At the ML-DFT-r2SCAN level, HfGa4 in Imma shows a ρλ along the worst axis of 18 ×10⁻¹⁶ Ω m².

According to ML-DFT-r2SCAN, K2Mg2Si2Ge2PdRh in I-4m2 has a ρλ along the worst axis of 49 ×10⁻¹⁶ Ω m².

At the ML-DFT-r2SCAN level, Ba1 In8 Mn2 Pt6 Sr2 in P4/mmm, tetragonal shows a ρλ along the worst axis of 63 ×10⁻¹⁶ Ω m².

According to ML-DFT-r2SCAN, As1 I2 Th2 in R-3m, rhombohedral has a ρλ along the worst axis of 398 ×10⁻¹⁶ Ω m².

At the ML-DFT-r2SCAN level, Ag9 Au2 Eu2 Mg17 Y3 in I-4m2, tetragonal shows a ρλ along the worst axis of 30 ×10⁻¹⁶ Ω m².

At the ML-DFT-r2SCAN level, the Ca-Ni-Hg compound Ca4Ni11Hg20 in C2/m, monoclinic shows a ρλ along the worst axis of 34 ×10⁻¹⁶ Ω m².

At the ML-DFT-r2SCAN level, Sc3CoPt3Rh11 in P3121 shows a ρλ along the worst axis of 21 ×10⁻¹⁶ Ω m².

According to ML-DFT-r2SCAN, Mg2ZrTiGe2 in R3m has a ρλ along the worst axis of 58 ×10⁻¹⁶ Ω m².